Ba3SrN2F2 (Cm) / ML-DFT (r2SCAN) / conduction-band effective mass: 0.7 m0